Estimates for ideal, clean interfaces

ML-predicted r2SCAN+rVV10 run on tetragonal MnF2 (100)/monoclinic Zn2V2O7 (111) interface finished: work of separation = 0.65 J/m²
ML-predicted r2SCAN+rVV10 run on tetragonal Ti4O5 (100)/orthorhombic Ni2Ge (100) interface finished: work of separation = 2.69 J/m²
ML-predicted r2SCAN+rVV10 run on cubic Al (110)/cubic AcH2 (110) interface finished: work of separation = 1.05 J/m²
ML-predicted r2SCAN+rVV10 run on Cmmm Nb5B6(010) on Pm-3m ScRh3(110) finished: work of separation = 5.11 J/m²
ML-predicted r2SCAN+rVV10 run on monoclinic Pb2O3 (10-1)/orthorhombic LaYO3 (100) interface finished: work of separation = 1.92 J/m²
ML-predicted r2SCAN+rVV10 run on cubic LiGa (111)/cubic AuZn (111) interface finished: work of separation = 2.21 J/m²
ML-predicted r2SCAN+rVV10 run on cubic MgAg (100)/tetragonal RbAlF4 (001) interface (remark: this method failed a lab check: work of separation) finished: work of separation = 0.15 J/m²
ML-predicted r2SCAN+rVV10 run on hexagonal Be (0001)/tetragonal AlGaAs2 (100) [zincblende (110)] interface (remark: this method failed a lab check: work of separation) finished: work of separation = 1.44 J/m²
ML-predicted r2SCAN+rVV10 run on Fm-3m LaSb(100) on Pa-3 ZnSe2(100) (remark: this method failed a lab check: work of separation) finished: work of separation = 1.01 J/m²
ML-predicted r2SCAN+rVV10 run on orthorhombic YF3 (111)/orthorhombic RbO (011) interface finished: work of separation = 0.68 J/m²
ML-predicted r2SCAN+rVV10 run on Os (0001)/MoO2 (100) (remark: this method has passed no lab check, and failed one on pairs that react) finished: work of separation = 2.13 J/m²
ML-predicted r2SCAN+rVV10 run on W (110) [Im-3m]/tetragonal Dy2O2Te (103) interface (remark: this method failed a lab check: work of separation) finished: work of separation = 1.86 J/m²
ML-predicted r2SCAN+rVV10 run on cubic CuAu3 (110)/tetragonal CuAlSe2 (110) interface (remark: this method failed a lab check: work of separation) finished: work of separation = 1.39 J/m²
ML-predicted r2SCAN+rVV10 run on rhombohedral NaHoS2 (0001)/rhombohedral RbTmO2 (0001) interface finished: work of separation = 1 J/m²
ML-predicted r2SCAN+rVV10 run on hexagonal Tc (0001)/orthorhombic V3B4 (110) interface finished: work of separation = 4.77 J/m²
ML-predicted r2SCAN+rVV10 run on cubic V3Si (110)/cubic TbHg (100) interface finished: work of separation = 3.44 J/m²
ML-predicted r2SCAN+rVV10 run on hexagonal Sr (0001)/rhombohedral NaScO2 (10-14) interface (remark: this method failed a lab check: work of separation) finished: work of separation = 0.41 J/m²
ML-predicted r2SCAN+rVV10 run on Fd-3m LaRu2(110) on P63mc CdSe(11-20) (remark: this method failed a lab check: work of separation) finished: work of separation = 1.75 J/m²
ML-predicted r2SCAN+rVV10 run on cubic YPt3 (111)/tetragonal Nb5Si3 (110) interface finished: work of separation = 3.96 J/m²
ML-predicted r2SCAN+rVV10 run on R-3c NdAlO3(11-20) on P-43m Cu3TaS4(110) finished: work of separation = 1.13 J/m²
ML-predicted r2SCAN+rVV10 run on cubic TiTc (111)/cubic LaRh2 (110) interface finished: work of separation = 4.18 J/m²
ML-predicted r2SCAN+rVV10 run on tetragonal PaAs2 (001)/tetragonal Ni3P (100) interface finished: work of separation = 2.21 J/m²
ML-predicted r2SCAN+rVV10 run on rhombohedral B6O (10-11)/cubic PbS (100) interface finished: work of separation = 2.08 J/m²
ML-predicted r2SCAN+rVV10 run on Im-3m Ta(111) on Cmcm Nb2B3(111) finished: work of separation = 4.72 J/m²
ML-predicted r2SCAN+rVV10 run on cubic NaI (110)/cubic InAs (110) interface finished: work of separation = 0.55 J/m²
ML-predicted r2SCAN+rVV10 run on I4/mmm Sr4As2O(101) on P42/mnm SnO2(101) finished: work of separation = 1.76 J/m²
ML-predicted r2SCAN+rVV10 run on P63/mmc Ti3Al(10-10) on Fd-3m TiW(100) [bcc (100)] finished: work of separation = 3.96 J/m²
ML-predicted r2SCAN+rVV10 run on monoclinic Bi2Se3O10 (11-1)/cubic SrZrO3 (100) interface finished: work of separation = 1.07 J/m²
ML-predicted r2SCAN+rVV10 run on W (110) [Im-3m]/cubic NdHg (111) interface finished: work of separation = 3.08 J/m²
ML-predicted r2SCAN+rVV10 run on tetragonal HfO2 (001)/orthorhombic InI (010) interface finished: work of separation = 0.33 J/m²
ML-predicted r2SCAN+rVV10 run on tetragonal MnO2 (110)/cubic GaSb (110) interface finished: work of separation = 1.54 J/m²
ML-predicted r2SCAN+rVV10 run on cubic V3Sn (100)/cubic Th (100) interface finished: work of separation = 3.07 J/m²